Estimated by a model fitted to DFT

According to ML-predicted r2SCAN+rVV10, trigonal CaMg$_{2}$Sb$_{2}$(0001)/cubic silicon(110) has a W$_{sep}$ of 1.1 J m⁻².